Estimated by a model fitted to DFT

{"compound": "sphalerite ZnTe", "system": "Fe at the Zn position complexed with Sb at the Zn position (Fe(Zn)–Sb(Zn))", "method": "estimated HSE06", "remark": "shallow levels aren't counted", "charge-state transition level (0/1−) referenced to the VBM [eV]": 1.39}
{"compound": "HfO2", "space_group": "Pca21", "system": "Mn on Hf's site next to Y on Hf's site", "method": "ML-estimated HSE06", "remark": "shallow levels aren't counted", "charge-state transition level (0/1−) referenced to the VBM [eV]": 1.42}
{"compound": "α-quartz SiO2", "system": "Cr diffusing interstitially, +3 charge state", "method": "ML-estimated r2SCAN", "migration barrier [eV]": 0.53}
{"compound": "Ga2O3", "space_group": "C2/m", "system": "La migration by the vacancy mechanism, β-phase, on Ga's site, paired with a vacancy of Ga, charge -3", "method": "ML-r2SCAN", "migration barrier [eV]": 2.45}
{"compound": "wurtzite GaN", "system": "Ag at the Ga position complexed with Zn at the Ga position (Ag(Ga)–Zn(Ga))", "method": "ML-HSE06", "remark": "shallow levels aren't counted", "charge-state transition level (0/1−) referenced to the VBM [eV]": 0.65}
{"compound": "rhombohedral YOF", "system": "Sb diffusing interstitially, +3 charge state", "method": "ML-r2SCAN", "migration barrier [eV]": 2.22}
{"compound": "alpha-Al2O3", "space_group": "R-3c", "system": "Al monovacancy complexed with an O self-interstitial (V(Al)–O(i))", "method": "estimated HSE06", "remark": "shallow levels aren't counted", "charge-state transition level (3+/2+) referenced to the VBM [eV]": 0.22}
{"compound": "alpha-quartz GeO2", "system": "N at the O position complexed with Sr at the Ge position (N(O)–Sr(Ge))", "method": "estimated HSE06", "remark": "shallow levels aren't counted", "charge-state transition level (2−/3−) referenced to the VBM [eV]": 5.25}
{"compound": "zinc-blende CdTe", "space_group": "F-43m", "system": "Ca on Cd's site next to F on Te's site", "method": "estimated HSE06", "pair binding energy for neutral pair from neutral constituents (isolated defects minus complex) [eV]": 0.57}
{"compound": "4H-SiC", "system": "B at the Si position complexed with Mg at the Si position (B(Si)–Mg(Si))", "method": "ML-HSE06", "pair binding energy for (B(Si)–Mg(Si)) (q = -3) formed from B(Si) (q = -1) + Mg(Si) (q = -2) (isolated defects minus complex) [eV]": -0.86}
{"compound": "rutile SnO2", "system": "W at the Sn position complexed with a Sn monovacancy (W(Sn)–V(Sn))", "method": "surrogate HSE06", "remark": "shallow levels aren't counted", "charge-state transition level (2+/1+) referenced to the VBM [eV]": 0.72}
{"compound": "zinc-blende GaAs", "system": "V(Ga)-mediated Cd(Ga) diffusion, -4 charge state", "method": "estimated r2SCAN", "migration barrier [eV]": 2.05}
{"compound": "fluorite-type CaF2", "system": "V(F)-mediated N(F) diffusion, +1 charge state", "method": "ML-HSE06", "migration barrier [eV]": 1.41}
{"compound": "zircon-type HfSiO4", "system": "Be at the Hf position complexed with Zn at the Si position (Be(Hf)–Zn(Si))", "method": "surrogate HSE06", "remark": "shallow levels aren't counted", "charge-state transition level (3−/4−) referenced to the VBM [eV]": 2.98}
{"compound": "wurtzite AlN", "system": "Re at the Al position complexed with Y at the Al position (Re(Al)–Y(Al))", "method": "ML-predicted HSE06", "pair binding energy for neutral pair from neutral constituents (isolated defects minus complex) [eV]": 0.28}
{"compound": "A-La2O3", "system": "Hf at the La position complexed with C in an interstitial position (Hf(La)–C(i))", "method": "ML-predicted HSE06", "pair binding energy for (Hf(La)–C(i)) (q = -3) formed from Hf(La) (q = -1) + C(i) (q = -2) (isolated defects minus complex) [eV]": 0.82}
{"compound": "diamond-cubic Ge", "space_group": "Fd-3m", "system": "substitutional Te complexed with Cu in an interstitial position (Te(Ge)–Cu(i))", "method": "ML-predicted HSE06", "remark": "shallow levels aren't counted", "charge-state transition level (3+/1+) referenced to the VBM [eV]": 0.46}
{"compound": "B1 MgO", "system": "Al at the Mg position complexed with a Mg-on-O antisite defect (Al(Mg)–Mg(O))", "method": "ML-HSE06", "pair binding energy for neutral pair from neutral constituents (isolated defects minus complex) [eV]": 3.28}
{"compound": "monoclinic ZrO2", "system": "Ti diffusing interstitially, neutral", "method": "estimated HSE06", "migration barrier [eV]": 2.55}
{"compound": "rutile TiO2", "space_group": "P42/mnm", "system": "F at the O position complexed with Zr at the Ti position (F(O)–Zr(Ti))", "method": "ML-HSE06", "remark": "shallow levels aren't counted", "charge-state transition level (1+/0) referenced to the VBM [eV]": 3.1}
{"compound": "2H-MoS2", "space_group": "P63/mmc", "system": "Mo-on-S antisite defect complexed with W at the Mo position (Mo(S)–W(Mo))", "method": "estimated HSE06", "remark": "shallow levels aren't counted", "charge-state transition level (1+/0) referenced to the VBM [eV]": 0.64}
{"compound": "zircon (ZrSiO4)", "system": "Cl in an interstitial position complexed with Co in an interstitial position (Cl(i)–Co(i))", "method": "ML-HSE06", "pair binding energy for (Cl(i)–Co(i)) (q = +2) formed from Cl(i) (q = +1) + Co(i) (q = +1) (isolated defects minus complex) [eV]": 0.27}
{"compound": "wurtzite ZnO", "space_group": "P63mc", "system": "Ca on Zn's site next to interstitial Cu", "method": "estimated HSE06", "pair binding energy for (Ca(Zn)–Cu(i)) (q = +2) formed from Ca(Zn) (q = 0) + Cu(i) (q = +2) (isolated defects minus complex) [eV]": 0.14}
{"compound": "diamond cubic Si", "space_group": "Fd-3m", "system": "Pt on Si's site next to interstitial Co", "method": "estimated HSE06", "pair binding energy for (Pt(Si)–Co(i)) (q = +1) formed from Pt(Si) (q = 0) + Co(i) (q = +1) (isolated defects minus complex) [eV]": 0.63}
{"compound": "cubic Sc2O3", "space_group": "Ia-3", "system": "Mo at the Sc position complexed with Cr in an interstitial position (Mo(Sc)–Cr(i))", "method": "surrogate HSE06", "pair binding energy for (Mo(Sc)–Cr(i)) (q = +2) formed from Mo(Sc) (q = +1) + Cr(i) (q = +1) (isolated defects minus complex) [eV]": 0.34}
{"compound": "2H-WSe2", "system": "Sc at the W position complexed with a Se monovacancy (Sc(W)–V(Se))", "method": "ML-estimated HSE06", "pair binding energy for (Sc(W)–V(Se)) (q = +1) formed from Sc(W) (q = +1) + V(Se) (q = 0) (isolated defects minus complex) [eV]": 1.22}
{"compound": "β-Si3N4", "system": "O at the N position complexed with vanadium in an interstitial position", "method": "ML-estimated HSE06", "remark": "shallow levels aren't counted", "charge-state transition level (2−/3−) referenced to the VBM [eV]": 5.6}
{"compound": "ordered Hf0.5Zr0.5O2", "space_group": "Pc", "system": "Sr at the Hf position complexed with W at the Hf position (Sr(Hf)–W(Hf)), ordered arrangement of the alloy atoms", "method": "ML-predicted HSE06", "pair binding energy for (Sr(Hf)–W(Hf)) (q = -6) formed from Sr(Hf) (q = -2) + W(Hf) (q = -4) (isolated defects minus complex) [eV]": -0.77}
{"compound": "rock-salt TaC", "system": "V(C)-mediated Zn(C) diffusion", "method": "ML-predicted r2SCAN", "migration barrier [eV]": 4.04}
{"compound": "cubic diamond (C)", "system": "Cr in an interstitial position complexed with Li in an interstitial position (Cr(i)–Li(i))", "method": "ML-predicted HSE06", "pair binding energy for (Cr(i)–Li(i)) (q = +1) formed from Cr(i) (q = 0) + Li(i) (q = +1) (isolated defects minus complex) [eV]": 2.09}
{"compound": "tetragonal SrTiO3", "space_group": "I4/mcm", "system": "Fe on Sr's site next to Ga on Ti's site", "method": "estimated HSE06", "remark": "shallow levels aren't counted", "charge-state transition level (1+/0) referenced to the VBM [eV]": 0.53}
{"compound": "Si2N2O", "space_group": "Cmc21", "system": "Ca on Si's site next to a vacancy of Si", "method": "ML-estimated HSE06", "remark": "shallow levels aren't counted", "charge-state transition level (5−/6−) referenced to the VBM [eV]": 5.19}